These calculated values have been blurred a little, so none is exact

- BN, interstitial Sb atoms carrying total charge +3, zinc-blende: approximate HSE06 (remark: r2SCAN's barrier changed by -0.38 eV from the smaller supercell to the larger, so it may not be converged in the cell's size) long-range migration barrier (in all three dimensions) 6.55 eV
- monoclinic HfO2, substitutional Nb on the Hf site with substitutional Mg on the Hf site as its nearest neighbour: approximate HSE06 binding energy with pair and constituents neutral 2.49 eV
- 3C-SiC, vacancy-mediated Te_Si (V_Si partner) [+1], unpaired electrons: 1: approximate r2SCAN migration barrier (in all three dimensions) 5.7 eV
- wurtzite GaN, Sc_Ga substitutional defect next to P on the N sublattice: approximate HSE06 binding energy (attraction positive) for P_N(0) + Sc_Ga(0) → P_N–Sc_Ga(0) 0.09 eV
- monoclinic ZrO2, C in interstitial configuration in the +4 charge state: approximate r2SCAN kinetic barrier to long-range diffusion (along [0 0 1]) 1.49 eV
- HfZrO4 [Pc], Ti occupying one Hf site with the Al-on-Zr substitution as its nearest neighbour, an ordered alloy: approximate HSE06 fixed-charge binding energy (q = -2) 0.06 eV
- Si2N2O [Cmc21], S_N + V_N complex, q = +2, orthorhombic: approximate HSE06 (remark: At the highest saddle the closed shell isn't the lowest electronic state) hopping barrier for long-range diffusion (along [0 0 1]) 4.87 eV
- SiGe, ordered as zinc blende (the real alloy is random), complex of one O atom in an interstitial position and the O interstitial at nearest-neighbour separation: approximate HSE06 (remark: O_i–O_i(+2) can rearrange into a lower defect; the host may rearrange around O_i–O_i(+2); at or just beyond a band edge in HSE06) energy of the +2/0 transition above the valence band top -0.43 eV
- La2O3 [P-3m1], vanadium migration by the interstitial mechanism, hexagonal, charge +2, unpaired electrons: 3: approximate r²SCAN (remark: The lowest form's or the saddle's largest moves, in the smaller cell and then in HSE06, add up to over 0.8 Å, so HSE06's value is less sure) migration energy for two-dimensional diffusion in the (0 0 1) plane 2.02 eV
- sapphire (Al2O3), Cl on O's site next to Zr on Al's site: approximate HSE06 (remark: Cl_O–Zr_Al(-2) has rearranged away from the named sites; the host may rearrange around Cl_O–Zr_Al(-2); the host may rearrange around Cl_O(-1)) pair binding energy (Cl_O(-1) + Zr_Al(-1) → Cl_O–Zr_Al(-2)) 1.15 eV
- c-In2O3, F interstitial in the first coordination shell of an interstitial F atom: approximate HSE06 (remark: F_i–F_i can rearrange into a lower defect) depth of the -1/-2 level below the CBM 0.77 eV
- low quartz (SiO2), nearest-neighbour configuration of B on the Si sublattice and one K atom in an interstitial position: approximate HSE06 (remark: the host may rearrange around B_Si–K_i(-2); some electrons of B_Si–K_i(-2) may be the host's own) location of ε(0/-2) above the valence band edge 7.57 eV
- HfSiO4 [I41/amd], H_i defect as a nearest neighbour of H at an interstitial site: approximate HSE06 stabilization energy of the pair in H_i(+1) + H_i(+1) → H_i–H_i(+2) -0.63 eV
- LiTaO3 [R3c], migration of interstitial antimony, rhombohedral, charge +5: approximate r2SCAN long-range migration barrier (within the (0 0 1) plane) 4.1 eV